Machine-learned estimates follow: all values approximate what the named method would give, and none is a calculation or measurement. Some random noise has been added.

The E$_{b}$ (energy cost of separating the pair) for neutral pair from neutral constituents for a Si$_\text{O}$-Sb$_\text{Ge}$ pair in rutile GeO$_{2}$, according to estimated hybrid DFT (HSE06), is 1.1 eV.
We report the estimated hybrid DFT (HSE06) pairing energy (> 0 is attractive) for neutral defects for the (Mn(Ga)–Fe(In)) defect complex in CuAu-I ordered GaInAs2 (P-4m2, ordered alloy phase) as 0.6 eV.
Note that the estimated hybrid DFT (HSE06) interstitial trapping energy for diamond-cubic germanium containing interstitial Al attached to a vacant site bordered by two Te in substitutional positions (remark: all defects neutral) is 3.5 eV.
Estimated DFT (r2SCAN) predicts the relaxed interfacial work of separation for an interface holding 10.4 B atoms per square nanometre between NiAl(110) and ReB₂(101̄0) (remark: not checked against measurements) to be 3.0 J/m².
For the binding energy of the complex (> 0 is attractive) for neutral defects of C on O's site next to interstitial Fe in α-Al2O3 (R-3c), estimated hybrid DFT (HSE06) yields 5.9 eV.
This section concerns one Sc atom in an interstitial position at the interface that Ge(110) forms with Na (remark: an idealized interface), whose segregation energy per dopant atom in estimated DFT (r2SCAN) is -2.65 eV.
The short answer is that the estimated DFT (r2SCAN) best-site segregation energy for N on a host lattice site at the interface of ErSi (CrB type) on SiGe(100) (remark: an idealized interface) is about -4.41 eV.
The predicted interstitial trapping energy for the Fe interstitial added to a vacancy decorated with four N on adjacent substitutional sites in diamond-cubic Ge (Fd-3m) (remark: all defects neutral), using estimated hybrid DFT (HSE06), is 1.1 eV.
For one F atom in an interstitial position at the junction of ScRh₃ and Si(100) (remark: an idealized interface), the estimated DFT (r2SCAN) segregation energy is -1.1 eV.
